Surrogate-model predictions for materials that may not exist (not calculations).

Ba16Ca7MgGa16As32 in P3
functional: ML-r2SCAN+rVV10
bulk elastic modulus: 48.4 GPa

Cs2CaP2S6 in P21/c
functional: ML-r2SCAN+rVV10
remark: without LO-TO splitting
top zone-centre optical mode: 613 cm^-1

Nb(110) on Sc2O3(110) (bixbyite structure)
functional: ML-r2SCAN+rVV10 with HSE06 band edges
Schottky barrier Φn: 1.50 eV

CuSnTe2 in P2/m
functional: ML-HSE06
predicted bandgap energy: 0.00 eV

ordered Mg0.2Zn0.8S in P3m1
functional: an ML model of an optimally tuned hybrid with spin-orbit coupling
predicted bandgap energy: 4.10 eV

Ba0.5Pb0.5HfO3/NaSbO3 heterojunction, (001) orientation, at the in-plane lattice constant of Ba0.5Sr0.5TiO3
functional: an ML model of a dielectric-dependent hybrid with spin–orbit coupling
remark: this method failed a lab check
conduction band offset of the second layer with respect to the first layer: -2.16 eV

ordered Zr0.75Hf0.25N in Pm-3m, (221) face
functional: ML-RPBE
DFT-RPBE CO adsorption energy: -1.17 eV

In0.375Al0.375Ga0.25As/Al0.1875Ga0.8125As0.5Sb0.5 heterojunction, (001) orientation, at the in-plane lattice constant of InP
functional: ML-HSE06 with spin–orbit coupling
remark: this method failed a lab check
conduction band offset of the second layer with respect to the first layer: 0.26 eV